# ML estimates (not calculations)

Ta2Si on ZnS(110) by ML-r²SCAN -> interface energy per unit area 1.22 J/m^2
ZrRh3–diamond(001) interface by ML-r²SCAN -> interface energy per unit area 3.87 J/m^2
amorphous SiO2/HfO2 stack with an oxide layer whose cations are 50% dysprosium and 50% zirconium by ML-r²SCAN (remark: a learned potential made the glass; this method failed a lab check; the HfO2 is largely crystalline) -> threshold voltage shift -0.233 V
Cs2SnPd2S6 in P-3 by ML-HSE06 with spin-orbit coupling where it matters, averaged at 300 K -> direction-averaged hole mass from HSE06 2.87 mₑ
amorphous As20Si28S52 by ML-r2SCAN with HSE06's shift (remark: a learned potential made the glass; this method failed a lab check) -> estimated Tauc gap energy E_T 2.44 eV
Hf8ZrTe3N10 in Pnma by ML-r2SCAN+rVV10 -> incompressibility 100 GPa
Ni2MnS4 in Imma by ML-HSE -> estimated bandgap energy 0.00 eV
ScZrGa2 in P4/mmm, (111) surface by an ML model of the study of adsorption in HSE06+D4 (starting from r2SCAN+rVV10's structures) -> adsorption energy ΔE_H calculated with HSE06+D4 -0.90 eV
Ba7PS5 in Cmcm by ML-HSE -> estimated bandgap energy 0.00 eV
Rh3SnCa in Pnma by ML-r²SCAN -> G 51 GPa
Ta5N6(0001) contact on CdZnTe2(100) [zincblende (110)] by ML-r2SCAN+rVV10 with HSE06 band edges (remark: this method failed a lab check) -> E_c − E_F at the interface 0.39 eV
KPdSbSe4 in I4/mcm by ML-r2SCAN+rVV10 -> conduction-band effective mass 0.50 mₑ
amorphous Nb2O5 by ML-r²SCAN (remark: a learned potential made the glass) -> ε_s 24.8
ScP in Fm-3m, (100) surface plane by ML-RPBE -> E_ad of S using RPBE -0.23 eV
junction between BiGaO3 and KTa0.75Sb0.25O3 grown on PbSn0.5Ti0.5O3(001) by an ML model of a dielectric-dependent hybrid + SOC (remark: this method failed a lab check) -> band offset VBM(BiGaO3) − VBM(KTa0.75Sb0.25O3) 1.05 eV
CsRbBaNp2PbS8 in R3 by ML-HSE -> estimated bandgap energy 1.57 eV
monolayer PdS2 on a Ni(111) electrode by ML-r2SCAN+rVV10 with HSE06 band edges (remark: this method failed a lab check) -> E_c − E_F at the interface 0.78 eV
junction between Ba0.5Pb0.5SnO3 and Ba0.5Sr0.5Zr0.25Hf0.75O3 grown on BiLuO3(001) by an ML model of a dielectric-dependent hybrid + SOC (remark: this method failed a lab check) -> band offset VBM(Ba0.5Pb0.5SnO3) − VBM(Ba0.5Sr0.5Zr0.25Hf0.75O3) 0.39 eV
Ta6ReIr in Cmmm by ML-r²SCAN -> plasma frequency ω_p 4.91 eV
Ti3SiC2–CdSe(0001) interface by ML-r²SCAN -> interface energy per unit area -1.71 J/m^2
Nb3Mo4 in R-3m, (01-15) surface plane by ML-r²SCAN -> work function 3.97 eV
LiTiAl2O6 in P-1 by ML-HSE -> ε_∞ 3.57
LuBeAlO4 in Pnma by ML-HSE -> estimated bandgap energy 6.70 eV
Sr3InRhO6 in R-3c, fluorine incorporated on the oxygen sublattice by ML-r2SCAN with HSE06 band edges (remark: further charges may be stable) -> (-/0) level relative to the valence band maximum 2.78 eV